Machine-learning estimates, not calculations

4H-SiC (space group P63mc), V_Si-mediated Ca_Si diffusion, charge state -4; surrogate r²SCAN; migration barrier 3.91 eV
monoclinic HfO2, hafnium-on-oxygen antisite next to a tungsten atom occupying a hafnium lattice site; surrogate HSE06 (remark: shallow levels aren't counted); charge-state transition level (6+/5+) referenced to the VBM 2.12 eV